# Approximate values from a learned model for possibly hypothetical materials

We ran ML-r2SCAN+rVV10 with HSE06 band edges on Amm2 SrNb6O16(010) on Pnma Na2S5(011) and found that its valence-band edge of the film above that of the substrate is -1.86 eV. When Nb8Er (R-3, rhombohedral) is calculated with ML-r2SCAN+D4, the modulus of elasticity in shear is 26.1 GPa. When a crystalline V3NbC4 gate on amorphous hafnium oxide, with 4.5 O/nm² at the interface is calculated with ML-DFT (r2SCAN) (remark: a learned potential made the glass; this method failed a lab check), the effective work function of the metal on the dielectric is 4.01 eV. When a Se-on-Cd antisite in ordered CdSe0.25S0.75 (R3m, rhombohedral) is calculated with ML-hybrid DFT (HSE06) (remark: further charges may be stable), the (-/0) charge transition level above the VBM is 1.59 eV.